Properties predicted by machine learning for known or invented materials:

In0.6875Ga0.3125As/GaAs on GaSb(110) by ML-HSE06+SOC (remark: this method failed a lab check) → band offset CBM(GaAs) − CBM(In₀.₆₈₇₅Ga₀.₃₁₂₅As) 0.0 eV
Al₀.₉₃₇₅Ga₀.₀₆₂₅As/In₀.₂₅Al₀.₇₅As heterojunction, coherently strained to (001)-oriented InP by ML-HSE06+SOC (remark: this method failed a lab check) → band offset CBM(In₀.₂₅Al₀.₇₅As) − CBM(Al₀.₉₃₇₅Ga₀.₀₆₂₅As) 0.2 eV
In₀.₀₆₂₅Al₀.₆₂₅Ga₀.₃₁₂₅As₀.₉₃₇₅P₀.₀₆₂₅/InP heterojunction, coherently strained to (001)-oriented InP by ML-HSE06+SOC (remark: this method failed a lab check) → band offset CBM(InP) − CBM(In₀.₀₆₂₅Al₀.₆₂₅Ga₀.₃₁₂₅As₀.₉₃₇₅P₀.₀₆₂₅) -0.4 eV
In0.5Al0.375Ga0.125As/In0.3125Al0.1875Ga0.5As0.75Sb0.25 on InP(001) by ML-HSE06+SOC (remark: this method failed a lab check) → band offset CBM(In₀.₃₁₂₅Al₀.₁₈₇₅Ga₀.₅As₀.₇₅Sb₀.₂₅) − CBM(In₀.₅Al₀.₃₇₅Ga₀.₁₂₅As) 0.0 eV
In₀.₅Ga₀.₅As/Al₀.₃₇₅Ga₀.₆₂₅Sb heterojunction, coherently strained to (001)-oriented GaSb by ML-HSE06+SOC (remark: this method failed a lab check) → band offset CBM(Al₀.₃₇₅Ga₀.₆₂₅Sb) − CBM(In₀.₅Ga₀.₅As) 1.1 eV
In0.4375Al0.125Ga0.4375P/AlAs0.125P0.875 on GaAs(001) by ML-HSE06+SOC (remark: this method failed a lab check) → band offset CBM(AlAs₀.₁₂₅P₀.₈₇₅) − CBM(In₀.₄₃₇₅Al₀.₁₂₅Ga₀.₄₃₇₅P) -0.5 eV
InP₀.₈₁₂₅Sb₀.₁₈₇₅/In₀.₄₃₇₅Al₀.₁₈₇₅Ga₀.₃₇₅As₀.₅Sb₀.₅ heterojunction, coherently strained to (001)-oriented InP by ML-HSE06+SOC (remark: this method failed a lab check) → band offset CBM(In₀.₄₃₇₅Al₀.₁₈₇₅Ga₀.₃₇₅As₀.₅Sb₀.₅) − CBM(InP₀.₈₁₂₅Sb₀.₁₈₇₅) 0.3 eV
In₀.₁₂₅Ga₀.₈₇₅As₀.₈₁₂₅P₀.₁₈₇₅/InAs heterojunction, coherently strained to (110)-oriented Ge by ML-HSE06+SOC (remark: this method failed a lab check) → band offset CBM(InAs) − CBM(In₀.₁₂₅Ga₀.₈₇₅As₀.₈₁₂₅P₀.₁₈₇₅) -0.5 eV
In₀.₂₅Ga₀.₇₅As₀.₁₈₇₅P₀.₈₁₂₅/Ge heterojunction, coherently strained to (001)-oriented InP by ML-HSE06+SOC (remark: this method failed a lab check) → band offset CBM(Ge) − CBM(In₀.₂₅Ga₀.₇₅As₀.₁₈₇₅P₀.₈₁₂₅) -0.3 eV
In₀.₉₃₇₅Ga₀.₀₆₂₅As₀.₉₃₇₅Sb₀.₀₆₂₅/GaP₀.₁₈₇₅Sb₀.₈₁₂₅ heterojunction, coherently strained to (110)-oriented In₀.₄₇Al₀.₅₃As by ML-HSE06+SOC (remark: this method failed a lab check) → band offset CBM(GaP₀.₁₈₇₅Sb₀.₈₁₂₅) − CBM(In₀.₉₃₇₅Ga₀.₀₆₂₅As₀.₉₃₇₅Sb₀.₀₆₂₅) 0.8 eV
InAs₀.₅P₀.₅/In₀.₃₇₅Al₀.₆₂₅As₀.₅₆₂₅Sb₀.₄₃₇₅ heterojunction, coherently strained to (001)-oriented GaP by ML-HSE06+SOC (remark: this method failed a lab check) → band offset CBM(In₀.₃₇₅Al₀.₆₂₅As₀.₅₆₂₅Sb₀.₄₃₇₅) − CBM(InAs₀.₅P₀.₅) 0.3 eV
Al₀.₄₃₇₅Ga₀.₅₆₂₅As/In₀.₁₈₇₅Ga₀.₈₁₂₅As heterojunction, coherently strained to (001)-oriented InAs by ML-HSE06+SOC (remark: this method failed a lab check) → band offset CBM(In₀.₁₈₇₅Ga₀.₈₁₂₅As) − CBM(Al₀.₄₃₇₅Ga₀.₅₆₂₅As) -0.5 eV
In₀.₅₆₂₅Al₀.₄₃₇₅As₀.₂₅P₀.₇₅/Al₀.₈₇₅Ga₀.₁₂₅As heterojunction, coherently strained to (001)-oriented GaAs₀.₈₇₅Sb₀.₁₂₅ by ML-HSE06+SOC (remark: this method failed a lab check) → band offset CBM(Al₀.₈₇₅Ga₀.₁₂₅As) − CBM(In₀.₅₆₂₅Al₀.₄₃₇₅As₀.₂₅P₀.₇₅) -0.1 eV
Al₀.₆₂₅Ga₀.₃₇₅As₀.₃₁₂₅P₀.₆₈₇₅/In₀.₁₈₇₅Al₀.₀₆₂₅Ga₀.₇₅As heterojunction, coherently strained to (001)-oriented InP by ML-HSE06+SOC (remark: this method failed a lab check) → band offset CBM(In₀.₁₈₇₅Al₀.₀₆₂₅Ga₀.₇₅As) − CBM(Al₀.₆₂₅Ga₀.₃₇₅As₀.₃₁₂₅P₀.₆₈₇₅) -0.3 eV
In0.625Ga0.375As0.0625P0.9375/In0.25Al0.75P on Zn0.8125Cd0.1875S(110) by ML-HSE06+SOC (remark: this method failed a lab check) → band offset CBM(In₀.₂₅Al₀.₇₅P) − CBM(In₀.₆₂₅Ga₀.₃₇₅As₀.₀₆₂₅P₀.₉₃₇₅) -0.1 eV
In₀.₁₂₅Ga₀.₈₇₅As/In₀.₈₁₂₅Ga₀.₁₈₇₅P₀.₅Sb₀.₅ heterojunction, coherently strained to (001)-oriented MgSe₀.₉₃₇₅Te₀.₀₆₂₅ by ML-HSE06+SOC (remark: this method failed a lab check) → band offset CBM(In₀.₈₁₂₅Ga₀.₁₈₇₅P₀.₅Sb₀.₅) − CBM(In₀.₁₂₅Ga₀.₈₇₅As) 0.3 eV
In₀.₁₈₇₅Al₀.₈₁₂₅As₀.₈₁₂₅P₀.₁₈₇₅/Al₀.₄₃₇₅Ga₀.₅₆₂₅As₀.₉₃₇₅Sb₀.₀₆₂₅ heterojunction, coherently strained to (001)-oriented GaAs by ML-HSE06+SOC (remark: this method failed a lab check) → band offset CBM(Al₀.₄₃₇₅Ga₀.₅₆₂₅As₀.₉₃₇₅Sb₀.₀₆₂₅) − CBM(In₀.₁₈₇₅Al₀.₈₁₂₅As₀.₈₁₂₅P₀.₁₈₇₅) 0.2 eV
In₀.₂₅Al₀.₇₅N/In₀.₃₇₅Ga₀.₆₂₅N heterojunction, coherently strained to (0001)-oriented GaN by ML-HSE06+SOC (remark: this method failed a lab check) → band offset CBM(In₀.₃₇₅Ga₀.₆₂₅N) − CBM(In₀.₂₅Al₀.₇₅N) -1.0 eV
GaAs/In0.3125Al0.6875As0.9375Sb0.0625 on GaAs(001) by ML-HSE06+SOC (remark: this method failed a lab check) → band offset CBM(In₀.₃₁₂₅Al₀.₆₈₇₅As₀.₉₃₇₅Sb₀.₀₆₂₅) − CBM(GaAs) 0.2 eV
GaP/GaAs₀.₅Sb₀.₅ heterojunction, coherently strained to (110)-oriented Ge₀.₉Sn₀.₁ by ML-HSE06+SOC (remark: this method failed a lab check) → band offset CBM(GaAs₀.₅Sb₀.₅) − CBM(GaP) 0.2 eV
In₀.₄₃₇₅Ga₀.₅₆₂₅As/In₀.₄₃₇₅Al₀.₁₂₅Ga₀.₄₃₇₅As heterojunction, coherently strained to (001)-oriented InP by ML-HSE06+SOC (remark: this method failed a lab check) → band offset CBM(In₀.₄₃₇₅Al₀.₁₂₅Ga₀.₄₃₇₅As) − CBM(In₀.₄₃₇₅Ga₀.₅₆₂₅As) 0.1 eV
Al0.6875Ga0.3125N/GaSb on AlN(0001) by ML-HSE06+SOC (remark: this method failed a lab check) → band offset CBM(GaSb) − CBM(Al₀.₆₈₇₅Ga₀.₃₁₂₅N) -0.8 eV
InP/In₀.₅Al₀.₄₃₇₅Ga₀.₀₆₂₅As heterojunction, coherently strained to (001)-oriented GaAs by ML-HSE06+SOC (remark: this method failed a lab check) → band offset CBM(In₀.₅Al₀.₄₃₇₅Ga₀.₀₆₂₅As) − CBM(InP) 0.2 eV
Mg0.375Cd0.125Zn0.5O/Mg0.125Cd0.125Zn0.75O on In0.25Ga0.75N(0001) by ML-HSE06+SOC (remark: this method failed a lab check) → band offset CBM(Mg₀.₁₂₅Cd₀.₁₂₅Zn₀.₇₅O) − CBM(Mg₀.₃₇₅Cd₀.₁₂₅Zn₀.₅O) -0.3 eV